Estimates from a network trained on simulations for possibly hypothetical materials.

Q: What does ML-r2SCAN+rVV10 give for the RuAl(110)/InTaO4(−111) interface?
A: The interfacial separation is 1.47 angstrom.

Q: What does ML-r2SCAN shifted to the HSE06 gap + SOC give for rhombohedral Rb4HgSb2 (R-3m, no. 166)?
A: The long-wavelength refractive index is 2.39.